# Values estimated by a neural network for real and hypothetical materials (not simulated directly)

formula & space group & system & theory & remark & result \\
\hline
amorphous Si0.8Zr0.2O2 on monolayer WSe2 & - & - & ML-r²SCAN with hybrid band edges & a learned potential made the glass; this method failed a lab check & CBO (Si$_{0.8}$Zr$_{0.2}$O$_2$ relative to WSe$_2$) 1.97 eV \\
TiN(001) on B-ended AlB2(0001) (aluminium diboride structure) & - & - & ML-r²SCAN+rVV10 & this method failed a lab check & separation work 1.99 J/m² \\
ScPt3 on GaN(0001) & - & - & ML-r2SCAN & - & interfacial energy per unit area (γ$_{int}$) 1.16 J/m² \\
RbSiTe$_2$ (100) surface & I4/mcm, no. 140 & from the bulk band edges & ML-HSE06 & - & VBM depth below vacuum 4.98 eV \\